# Output of a DFT surrogate

Calculations on a neutral oxygen vacancy defect (Vac_O) in radium zinc oxide (Ra2Zn3O5) (Cmmm) (oxygen-rich environment) with ML-DFT (r2SCAN) yield a formation energy E_f of 3.78 eV.
With ML-r²SCAN+rVV10, we obtain for a neutral indium vacancy defect (Vac_In) in bismuth indium telluride (Bi3InTe6) (R3m) (indium-rich environment) a formation energy E_f of 2.01 eV.